Estimates for ideal, clean interfaces

Crystal	Theory	Remark	Work of separation [J/m²]
Pa-3 PdSb2(111) on R-3m RbTbS2(10-14)	estimated r2SCAN+rVV10	this method failed a lab check: work of separation	0.9
P-62m Pd2Si(11-21) on I4/mmm TiGa3(101)	estimated r2SCAN+rVV10	-	3
TiGe₂(111)/Mo₂N(100)	estimated r2SCAN+rVV10	-	2.7
CoSi₂(111)/NbIr(101)	estimated r2SCAN+rVV10	-	4
RbDyO₂(101̄4)/Nd₂O₃(0001)	estimated r2SCAN+rVV10	-	1.1
Ti₂O(0001)/cubic ZnS(111)A	estimated r2SCAN+rVV10	this method failed a lab check: work of separation	2.5
Zr(0001) on Sc2Si2O7(110) (thortveitite structure)	estimated r2SCAN+rVV10	this method failed a lab check: a work of adhesion's change between two substrates	1.6
RuO₂(100)/Ti₃InN(100)	estimated r2SCAN+rVV10	-	5.2
Be(0001)/In₂Ge₂O₇(110)	estimated r2SCAN+rVV10	this method failed a lab check: work of separation	1.9
HfIr₃(111)/Al(100)	estimated r2SCAN+rVV10	-	4.7
Ta₂Se(001)/Pt₃Te₄(0001)	estimated r2SCAN+rVV10	-	0.5
tetragonal YSi₂(101)/PtSi(100)	estimated r2SCAN+rVV10	-	2.5
R-3c AlF3(10-14) on F-43m BeTe(110)	estimated r2SCAN+rVV10	-	0.8
Ti₃O(101̄0)/TaB₂(0001)	estimated r2SCAN+rVV10	-	4.6
Pm-3m VRh3(110) on Cmcm Zr3AlN(010)	estimated r2SCAN+rVV10	-	5.3
Ce(111) bonded to K-ended KMgF₃(001)	estimated r2SCAN+rVV10	this method failed a lab check: a work of adhesion's change between two substrates	0.6
I41md TaP(101) on F-43m ZnSe(110)	estimated r2SCAN+rVV10	this method failed a lab check: work of separation	1.1
Co₂FeAl(110)/Nb(100)	estimated r2SCAN+rVV10	-	4.1
YPt₃(111)/Rb₂Se(111)	estimated r2SCAN+rVV10	this method failed a lab check: work of separation	1
ScS(100)/LaRu₂(100)	estimated r2SCAN+rVV10	-	2
Fm-3m La(111) on P63/mmc PtSb(10-10)	estimated r2SCAN+rVV10	-	2.8
V(100)/Sc₃InN(100)	estimated r2SCAN+rVV10	-	2.9
Fm-3m CaSe(100) on Fm-3m GeTe(111)	estimated r2SCAN+rVV10	-	0.4
Co₂B(101)/LiO(0001)	estimated r2SCAN+rVV10	this method failed a lab check: work of separation	0.9